Machine-learning estimates for materials that may not exist:

compound, symmetry, theory, result
SbAl₆Ga₆, Immm, ML-r2SCAN, R at λ = 550 nm 86.7 %
ordered Cs₀.₃₇₅Rb₀.₆₂₅Br, P-1, ML-r2SCAN shifted to the HSE06 gap + spin-orbit coupling, c-axis refractive index at 589 nm 1.64
CaY2Ag, P4mm, ML-r2SCAN, highest plasma frequency ωp in any direction 2.96 eV
Ca₂MgSiPd₂, R-3m, ML-r2SCAN+rVV10, average sound speed v_avg 2.71 km/s
Sn₂Sr₃Ba, Pmc2₁, ML-r2SCAN, IR intensity of the most intense mode 259 km/mol
VNb₂N₃, P-6m2, ML-r2SCAN, transport spin polarisation -5 %
RhSr₄Ti₅, P4/mmm, ML-r2SCAN, A^U 0.75
Ag2ZnSnTe4, C2/c, ML-HSE06, net magnetic moment μ 0.000 μB per atom